Properties predicted by machine learning:

ML-r2SCAN predicts that Ba1 Co4 O8 (P-6m2) has a bulk modulus of 113 GPa.
ML-r2SCAN gives amorphous Ga73Al27 oxide (remark: a learned potential made the glass) a predicted gap with tail states of 3.31 eV.
ML-r²SCAN+rVV10 predicts that TcO3F in bilayer form (remark: this method failed a lab check) has a work of separation of 0.277 J/m².
ML-r²SCAN+rVV10 with HSE06 band edges predicts that TiN(001) on LaOBr(001) (matlockite structure) has an electron barrier of 0.48 eV.
ML-r2SCAN gives Ga1 Rh4 Si3 (R3) a predicted band gap of 0.00 eV.
ML-r2SCAN gives the (011) facet of K6 O18 Rh1 Sc3 Y6 (P-1) a surface energy of 0.90 J/m².
ML-r²SCAN+rVV10 gives As2 Ca1 Te4 (Fdd2) a mean electron effective mass of 0.275 electron masses.
an ML model of the study of adsorption in HSE06 (starting from r²SCAN's structures) gives the (10-12) facet of chromium gallium carbide (P6_3/mmc) an adsorption energy of Cl by HSE06 of -1.72 eV.